Every entry in this file is a machine-learned estimate of what the listed functional would return, not a calculated or measured result. Some random noise has been added.

The ML-predicted HSE06 hybrid DFT value of the E$_{b}$ for neutral defects (isolated defects minus complex) for Hf on Ge's site next to interstitial Sc in zinc-blende SiGe (F-43m, an ordered alloy) is 1.2 eV.
For the complex binding energy (isolated defects minus complex) for neutral pair from neutral constituents for a substitutional Si impurity at the O site neighboring the Cu interstitial (Si_O–Cu_i) in theta-Al2O3, the ML-predicted HSE06 hybrid DFT value is 3.0 eV.
If you need the interface segregation energy (referenced to the dopant inside the semiconductor, negative if the best interface site attracts it) for one Au atom in an interstitial position at the a-HfTiO4/Si(001) interface (remark: an idealized interface; a learned potential made the glass), ML-predicted r2SCAN meta-GGA gives -0.71 eV.
Based on ML-predicted r2SCAN meta-GGA, the work of separation for an interface holding 11.6 atoms/nm² of Mn between Ir(111) and ZnGa2O4(001) (remark: not checked against measurements) is estimated at 2.39 J/m2.
The short answer is that the ML-predicted r2SCAN meta-GGA interface segregation energy (lowest-energy interface site minus semiconductor bulk site) for an interstitial Mn atom at the junction of Lu and SiGe(110) (remark: an idealized interface) is -2.6 eV.
In ML-predicted r2SCAN meta-GGA, the dopant segregation energy associated with a single Cu interstitial at the interface of Si(111) with an overlayer of Sr (remark: an idealized interface) is -1.7 eV.
